Estimates for ideal, clean interfaces

* Bi2Ru2O7(100)/B6O(01-12) interface: ML-r²SCAN+rVV10 (remark: this method failed a lab check: work of separation) work of separation 3.63 J/m²
* Au(100)/AlTaO4(010) interface: ML-r²SCAN+rVV10 (remark: this method failed a lab check: work of separation) work of separation 0.76 J/m²
* PtSi(011)/Mo(110) interface: ML-r²SCAN+rVV10 work of separation 3.8 J/m²
* P6/mmm TiB2(0001) on Fd-3m YPt2(111): ML-r²SCAN+rVV10 work of separation 5.27 J/m²
* HfMo2(110)/cubic ZrO2(110) interface: ML-r²SCAN+rVV10 (remark: this method failed a lab check: work of separation) work of separation 2.84 J/m²
* P63/m Nb3S4(10-10) on Pm-3n Mo3Ge(100): ML-r²SCAN+rVV10 work of separation 2.47 J/m²
* Pm-3m SmRh(110) on P63/mmc YSF(0001): ML-r²SCAN+rVV10 (remark: this method failed a lab check: work of separation) work of separation 1.21 J/m²
* MoB(001)/V(110) interface: ML-r²SCAN+rVV10 work of separation 5.83 J/m²
* P63/mmc Ho(10-10) on P6/mmm ThNi2(0001): ML-r²SCAN+rVV10 work of separation 3.69 J/m²
* Pnma Co2Si(001) on Fm-3m ThSe(100): ML-r²SCAN+rVV10 work of separation 2.66 J/m²
* Tl(0001)/fluorite-type NiSi2(111) interface: ML-r²SCAN+rVV10 (remark: this method has passed no lab check, and failed one on pairs that react) work of separation 1.23 J/m²
* P4/mmm Sr2Nb5O9(001) on I4/mmm Pt2Si(100): ML-r²SCAN+rVV10 work of separation 1.7 J/m²